Estimates for ideal, clean interfaces

RuGe(110) with a Ta₅Si₃(110) overlayer | ML-predicted r²SCAN+rVV10 (remark: this method failed a lab check: work of separation) | work of separation 4.27 J/m2
GdNbO₄(221̄) with a hexagonal La(0001) overlayer | ML-predicted r²SCAN+rVV10 (remark: this method failed a lab check: work of separation) | work of separation 2.03 J/m2